Estimates from a network trained on simulations for materials that may not exist (not calculations):

ML-r2SCAN+rVV10 run on rhombohedral CaNi₇C₃₂O₃₂ (R3, #146) finished: electron effective mass = 16.0 electron masses
ML-r2SCAN+rVV10 run on amorphous Ge19Se61Al20 (remark: a learned potential made the glass) finished: density = 4.04 g/cm³
ML-r2SCAN run on tetragonal Ag₆Sn₃Bi₉As₂ (I4/mmm, #139) finished: bulk modulus = 57 GPa
ML-r2SCAN run on monoclinic La₂Rh₂In (C2/c, #15) finished: shear modulus = 21.8 GPa
ML-HSE06 run on amorphous 81SiO₂–19La₂O₃ (mol%) (remark: a learned potential made the glass) finished: estimated gap with tail states = 5.81 eV
an ML model of a dielectric-dependent hybrid+SOC run on interface of CaZrO₃ with LaAlₓIn₁₋ₓO₃ (x = 0.75), (001) orientation, at the in-plane lattice constant of AgNbO₃ (remark: this method failed a lab check) finished: hole barrier from the first layer into the second = -0.37 eV
ML-r2SCAN with HSE06 band edges run on NbIr–ZnO (101̄0) interface (remark: this method failed a lab check) finished: electron barrier = -0.15 eV
ML-r2SCAN run on rhombohedral Sc₆SiGe₂Pd₃ (R3, #146) finished: formation energy = -0.89 eV per atom
ML-r2SCAN run on a-Al₂O₃ covered by largely disordered LaPt, interfacial oxygen 2 nm⁻² (remark: a learned potential made the glass) finished: unrelaxed work of separation = 3.06 J/m²
ML-r2SCAN run on enargite-type Cu₃PS₄ (remark: without LO-TO splitting) finished: highest zone-center phonon = 502 cm⁻¹
ML-r2SCAN+U and HSE06 run on orthorhombic Al₂SiTe₃OF₂ (Pnma, #62) finished: static dielectric constant = 8.5
ML-r2SCAN run on tetragonal TiTaBi₂ (I4/mmm, #139) finished: formation energy = 0.02 eV per atom
ML-r2SCAN run on triclinic NaPuO₂(SbO₄) (P1̄, #2) finished: electron effective mass = 8.6 electron masses
ML-r2SCAN run on IrAgZn2 (P4/mmm) finished: formation energy = -0.18 eV per atom
ML-HSE06 run on monoclinic Ra₂HgO₂Br₂ (C2/m, #12) finished: estimated band gap = 4.34 eV
an ML model of a dielectric-dependent hybrid+SOC run on interface of β-(AlₓGa₁₋ₓ)₂O₃ (x = 0.25) with β-(InₓGa₁₋ₓ)₂O₃ (x = 0.25), (001) orientation, at the in-plane lattice constant of β-Al₀.₇₅In₀.₅Ga₀.₇₅O₃ (remark: this method failed a lab check) finished: electron barrier from the first layer into the second = -0.59 eV